Estimates, from a fitted model

Students should remember that Na$_4$Cd$_{0.25}$Mg$_{0.75}$P$_2$ has an ML-estimated bandgap of 2.1 electron volts.
Students should remember that Nd$_2$B$_5$F$_{21}$ (P4$_1$2$_1$2) has an ML-estimated lattice constant a of 4.80 Å.
Students should remember that Cr$_{1.21}$S$_{1.6}$Te$_{0.4}$ has an ML-estimated bulk modulus of 43.2 GPa.
Students should remember that Ba$_2$GdCu$_3$O$_7$ has an ML-estimated formation enthalpy of -2.2 eV/atom.
Students should remember that MnAg2Se2 has an ML-estimated Debye temperature θ_D of 160 K.
Students should remember that Al$_{0.8}$Co$_{6.1304}$Ni$_{0.1896}$W$_{0.88}$ has an ML-estimated Young modulus of 277 GPa.
Students should remember that NaInBiAs2HO9 [P21/c] has an ML-estimated thermal conductivity κ of 2.6 W/(m K).
Students should remember that SmTlCuS3 has an ML-estimated bandgap of 1.5 electron volts.